At the ML-DFT-r2SCAN level, Y12ThZn3Cu4Sn4 (P63mc) shows a bulk elastic modulus of 67 GPa.